Surrogate-model predictions for known or invented materials

Q: What does ML-DFT-r2SCAN give for the (10-11) surface of rhombohedral SrCuO2 (strontium copper oxide) (R-3m)?
A: The specific surface energy is 0.74 J m-2.

Task: estimate the ML model of the study of adsorption in HSE06 (starting from r2SCAN's structures) result for the (310) surface of cubic Al15Si4 (aluminum silicide) (I-43d).
Answer: E_ads of OH (HSE06) -1.38 eV

Q: What does ML-DFT-r2SCAN give for cubic HfNH (F-43m)?
A: The predicted electronic band gap is 2.45 eV.

Task: estimate the ML-DFT-r2SCAN result for hexagonal Ti2NbAlC2 (titanium niobium aluminum carbide) (P6_3/mmc).
Answer: intrinsic resistivity at 300 K 20.3 uOhm cm

Task: estimate the ML-r2SCAN+U result for monoclinic Mn2PtBr8 (manganese platinum bromide) (C2/m).
Answer: average electron effective mass 2.07 m₀

Q: What does ML-DFT-r2SCAN give for BiAsO3 (P213)?
A: The average electron effective mass is 1.68 m₀.

Q: What does ML-r2SCAN+rVV10 give for amorphous La54B46 oxide (remark: a learned potential made the glass)?
A: The density is 5.04 g/cm³.

Q: What does ML-r2SCAN+rVV10 give for a-Te78W22 (remark: a learned potential made the glass)?
A: The elastic modulus (E) is 25.3 GPa.

Q: What does ML-r2SCAN+rVV10 with HSE06 band edges give for InSe(0001) (P6_3/mmc)/Li2Pd(111) (Fm-3m)?
A: The Ev(InSe) - Ev(Li2Pd) is -1.08 eV.

Task: estimate the ML-DFT-HSE06 result for triclinic Ca3Sc6HgWS14 (P-1).
Answer: predicted electronic band gap 0.99 eV

Q: What does ML-DFT-r2SCAN give for orthorhombic Ac2SnO5 (actinium tin oxide) (Pnma)?
A: The G is 51 GPa.

Task: estimate the ML-r2SCAN+U result for the (10-10) surface of hexagonal Cd(OH)Cl (cadmium hydroxide chloride) (P6_3mc).
Answer: specific surface energy 0.39 J m-2

Q: What does ML-DFT-r2SCAN give for the (100) surface of cubic BeS (beryllium monosulfide) (F-43m) (from the bulk band edges)?
A: The valence band maximum below the vacuum level is 6.27 eV.

Q: What does ML-r2SCAN+rVV10 with HSE06 band edges give for Fm-3m Pd(110) on Pmc21 ScAlN2(100) [wurtzite (11-20)] (remark: this method failed a lab check)?
A: The φBn is 2.66 eV.

Task: estimate the ML-HSE06 with spin-orbit coupling where it matters, over all directions result for monoclinic Be2Sn2AsP3 (C2).
Answer: average electron effective mass 0.37 m₀

Task: estimate the ML-r2SCAN+D4 result for trigonal Ga2SeS (P-3m1).
Answer: bulk modulus 30.5 GPa

Q: What does ML-DFT-r2SCAN give for rhombohedral Zn2TiOP2 (R32)?
A: The G is 36.7 GPa.

Q: What does ML-r2SCAN+rVV10 with HSE06 band edges give for the Ta(110)/SnO2(110) (rutile type) interface?
A: The φBn is -0.49 eV.

Task: estimate the ML-DFT-HSE06 result for Cl substituting for S (ClS) in orthorhombic SnS2 (stannic sulfide) (Fdd2) (remark: further charges may be stable).
Answer: (−/0) acceptor level above the valence band 2.19 eV

Q: What does ML-HSE06 with spin–orbit coupling give for the interface of InxGa1−xAs (x = 0.9375) with In0.4375Al0.5625As0.125Sb0.875 on InP(001) (remark: this method failed a lab check)?
A: The Ev(In0.9375Ga0.0625As) - Ev(In0.4375Al0.5625As0.125Sb0.875) is -0.56 eV.

Q: What does ML-DFT-r2SCAN give for the (11-1) surface of monoclinic Cd3RuO6 (cadmium ruthenium oxide) (P2_1/c)?
A: The specific surface energy is 0.80 J m-2.

Q: What does ML-r2SCAN+rVV10 with HSE06 band edges give for La substituting for Mg (LaMg) in tetragonal Ag2MgSnTe4 (silver magnesium tin telluride) (I-42m) (in the growth that favours it most) (remark: further charges may be stable)?
A: The formation energy with the Fermi level at midgap is 1.52 eV.

Task: estimate the ML-DFT-r2SCAN result for monoclinic NiCuGe2O6 (P2_1/c) (at 300 K).
Answer: phonon thermal conductivity of the isotopically pure crystal 7.1 W m-1 K-1

Task: estimate the ML-r2SCAN+rVV10 result for tetragonal Tl3BiCl6 (thallium bismuth chloride) (P4_2/m).
Answer: hole eff. mass 1.20 m₀

Q: What does ML-r2SCAN+rVV10 give for orthorhombic ZrTe5(021) deposited on tetragonal Ga2AsP(001) [zincblende (100)] (remark: this method failed a lab check)?
A: The work of separation (WoS) is 0.44 J m-2.

Q: What does ML-r2SCAN+U+rVV10 give for the (131) surface of SrSCl (C2/m)?
A: The specific surface energy is 0.36 J m-2.

Q: What does ML-DFT-r2SCAN give for tetragonal Sr-Pt-In compound SrPt3In4 (P4/mmm)?
A: The bulk modulus is 95 GPa.

Task: estimate the ML-DFT-r2SCAN result for hexagonal Ru-Ag compound Ru2Ag3 (P6_3/mmc).
Answer: intrinsic resistivity at 300 K 9.4 uOhm cm

Q: What does ML-DFT-r2SCAN give for the (0001) surface of rhombohedral Sr3GeC3 (R-3) (from the bulk band edges)?
A: The valence band maximum below the vacuum level is 2.88 eV.

Q: What does ML-DFT-r2SCAN give for the (110) surface of cubic Mn-Pt-Y compound MnPtY (F-43m)?
A: The specific surface energy is 1.28 J m-2.

Task: estimate the ML-DFT-HSE06 result for monoclinic SnTeO4 (P2_1/c).
Answer: predicted electronic band gap 2.85 eV

Q: What does ML-r2SCAN, quasi-harmonic to first order give for rhombohedral Mg8CoBRh3 (R3m)?
A: The αV/3 at room temperature (r2SCAN) is 13.0 ppm/°C.